Learned estimates of DFT results for known or invented materials.

crystal & space group & functional & daylight through a 10 nm film [%] \\
\hline
SrZrSb$_2$ (strontium zirconium antimonide) & R-3m, no. 166 & ML-r²SCAN+rVV10 & 49 \\
HfMnAs$_2$ (hafnium manganese arsenide) & P-3m1, no. 164 & ML-r²SCAN & 31 \\
Zr$_3$VPt$_{12}$ intermetallic & P4/mmm, no. 123 & ML-r²SCAN & 11 \\
Zr6ZnO & P-1 & ML-r²SCAN & 20 \\
ScZn35Ni12Rh14 & C2/m & ML-r²SCAN & 28 \\
Zn$_4$Ag$_2$In$_5$ intermetallic & P2/m, no. 10 & ML-r²SCAN & 14 \\
VRuRhAl & F-43m & ML-r²SCAN & 13 \\
Sc$_2$BaFe$_3$ intermetallic & P-1, no. 2 & ML-r²SCAN & 29 \\